# Machine-learning estimates

Crystal	Symmetry	Functional	m$_{h}$* [m0]
Al$_{3}$B$_{2}$Ca$_{2}$NdO$_{11}$	Pccn	ML-r2SCAN+U	6
CdS$_{4}$Sr$_{2}$Zn	Cm	ML-r2SCAN+rVV10	1.0
K3H(SeO3)2	P-3m1	ML-r2SCAN	5
C$_{20}$H$_{14}$Cl$_{2}$O$_{2}$	P2$_{1}$/m	ML-r2SCAN+rVV10	6